Estimates, from a fitted model

# ML-estimated highest zone-centre phonon frequency [cm⁻¹]; ML-estimated average volume per atom [Å³]; ML-estimated ΔH_f [eV per atom]; ML-estimated polycrystalline bulk modulus [gigapascals]
SrGe3Ni is 236 19.12 -0.48 77
cesium samarium chloride (Cs3SmCl6) is 250 38.9 -2.46 15
Ca3.2Zn0.8CN4 is 1832 14.66 -0.89 80
potassium zirconium oxide (K3ZrO8) is 863 15.08 -1.67 38
MnNiSe6Tb2 is 240 21.7 -1.29 62
DyGa3B4O12 is 1350 9.54 -2.71 180
TaBSe4 is 633 22.0 -0.62 34
CuMgF4 is 607 11.10 -2.86 80
lithium platinum carbide (Li2PtC2) is 1855 13.32 -0.17 70
HoMnCl3 is 295 24.6 -2.03 30
potassium rubidium chloride (K0.95Rb0.05Cl) is 155 31.6 -2.27 18
strontium calcium osmium oxide (Sr2CaOsO6) is 768 13.64 -2.52 140
bromine pentoxide is 895 15.94 0.03 17
SrP2O4 is 1078 15.22 -2.59 41
hexagonal cadmium mercury sulfide (Cd0.8Hg0.2S) (P63mc, #186) is 311 25.2 -0.66 59
nickel phosphide (Ni11P8) is 426 11.97 -0.51 170
MnTlSe3 (R-3) is 247 25.0 -0.46 35
GdCo2P2 (I4/mmm) is 398 14.29 -1.01 110
Ca4B3S3AuO19 is 1491 12.13 -2.33 64
orthorhombic rubidium silicide (RbSi8) (Fddd, #70) is 506 20.1 -0.06 80
cesium hafnium niobium chloride (Cs2Hf0.992Nb0.008Cl6) is 322 31.2 -2.33 12
rubidium chloride (RbCl2) is 320 33.0 -1.50 12
SrAl2CS2 is 680 18.38 -1.28 90
lead(IV) sulfide is 471 23.6 -0.36 56
Ba2SO4F2 is 1156 15.61 -3.03 58
Cs0.8K0.2O1.87 is 1140 23.4 -1.00 19
Li3SbSe3 is 343 22.1 -0.99 25
calcium praseodymium manganese germanide (CaPr6Mn9Ge19) is 282 18.91 -0.54 90
Nb2GeSb is 288 18.60 -0.44 140
calcium iridium rhodium oxide (CaIr0.19Rh0.81O3) is 670 11.28 -1.94 170
intermetallic K2In3 is 176 34.4 -0.22 22
strontium neodymium aluminum sulfide (SrNdAlS4) is 449 23.7 -2.08 53